| Formula | Functional | γ_int [J m-2] |
|---|---|---|
| HfMo2 in contact with ZnS(110) | ML-r2SCAN | 0.4 |
| Ti2Pd3 in contact with Si(001), with Ba segregated at the interface | ML-r2SCAN | 0.1 |
| Ni3Ge in contact with AlGaN2(000-1) | ML-r2SCAN | 2.1 |
| LaSi in contact with 3C-SiC(110) | ML-r2SCAN | 1.9 |
| PdSi on AlN(0001) | ML-r2SCAN | 1.7 |
| VRh3 in contact with β-Ga2O3(001) | ML-r2SCAN | 1.8 |
| Li in contact with In2AsP(001) | ML-r2SCAN | -2.9 |
| Mo2C in contact with diamond(111) | ML-r2SCAN | 3.8 |